the YSeS(102̄) surface (P2₁/c, monoclinic) was studied in ML-DFT (r2SCAN), where its VBM depth below vacuum equals 5.28 eV.
the Zn₁₄CuTlS₁₆(001) surface (P4̄m2, tetragonal) was studied in ML-DFT (r2SCAN), where its VBM depth below vacuum equals 5.28 eV.
the HgAgPSe₄(100) surface (I4̄, tetragonal) was studied in ML-r2SCAN+rVV10, where its VBM depth below vacuum equals 5.72 eV.
Within ML-r2SCAN+rVV10, the W₃Rb₂O₈F₄(021) surface (C2, monoclinic) is found to have a VBM depth below vacuum of 7.44 eV.
the Ga₃LiAs₂S₂(112) surface (P4̄m2, tetragonal) was studied in ML-r2SCAN+rVV10, where its VBM depth below vacuum equals 5.54 eV.
Within ML-r2SCAN+rVV10, the CdCsI₃(311̄) surface (C2/m, monoclinic) is found to have a VBM depth below vacuum of 6.20 eV.
The (100) surface of CaAl2O4 (Ama2) was studied in ML-DFT (r2SCAN), where its VBM depth below vacuum equals 5.70 eV.
The (101) surface of BeGaAl2SiSb5 (P21) was studied in ML-DFT (r2SCAN), where its VBM depth below vacuum equals 4.88 eV.
the Bi₂Ni₂ZrMg(110) surface (I4̄2d, tetragonal) was studied in ML-DFT (r2SCAN), where its VBM depth below vacuum equals 4.01 eV.
the MoMgNa₄N₄(010) surface (I222, orthorhombic) was studied in ML-r2SCAN+rVV10, where its VBM depth below vacuum equals 2.56 eV.
the ScAgBaSe₂S(010) surface (P1̄, triclinic) was studied in ML-r2SCAN+rVV10, where its VBM depth below vacuum equals 4.13 eV.
the In₅Bi₃O₁₂(010) surface (P1̄, triclinic) was studied in ML-DFT (r2SCAN), where its VBM depth below vacuum equals 5.62 eV.
Within ML-r2SCAN+rVV10, the HfZr₃Ba₄O₁₂(110) surface (I4mm, tetragonal) is found to have a VBM depth below vacuum of 5.71 eV.
the Hf₂RbCs₃Cl₁₀F₂(112̄0) surface (P3m1, trigonal) was studied in ML-r2SCAN+rVV10, where its VBM depth below vacuum equals 7.27 eV.
Within ML-DFT (r2SCAN), the Sc₂SrGe₄O₁₂(110) surface (P4/nbm, tetragonal) is found to have a VBM depth below vacuum of 6.42 eV.
the BiCdAsSe(112̄0) surface (P3m1, trigonal) was studied in ML-r2SCAN+rVV10, where its VBM depth below vacuum equals 5.03 eV.
the PuNaRbS₃(001) surface (P2₁/m, monoclinic) was studied in ML-DFT (r2SCAN), where its VBM depth below vacuum equals 3.72 eV.
Within ML-DFT (r2SCAN), the (102) surface of RaTm2O4 (Pnma) (remark: 4f levels left out) is found to have a VBM depth below vacuum of 4.21 eV.
the InFeCuO₄(001) surface (P2₁/m, monoclinic) was studied in ML-r2SCAN+U, where its VBM depth below vacuum equals 6.20 eV.
the Mn₈Ca₅Sr₃O₂₄(110) surface (Pmc2₁, orthorhombic) was studied in ML-r2SCAN+U, where its VBM depth below vacuum equals 5.82 eV.
the NbCs₂SbS₄(100) surface (I4̄, tetragonal) was studied in ML-DFT (r2SCAN), where its VBM depth below vacuum equals 4.21 eV.
Within ML-DFT (r2SCAN), the Al₄Ti₄Y₂SrO₁₈(111) surface (Pbcn, orthorhombic) is found to have a VBM depth below vacuum of 6.32 eV.
The (010) surface of Se2Cl4 (P-1) was studied in ML-r2SCAN+rVV10, where its VBM depth below vacuum equals 6.52 eV.
The (102) surface of InAl3P4 (I-42m) was studied in ML-r2SCAN+rVV10, where its VBM depth below vacuum equals 5.89 eV.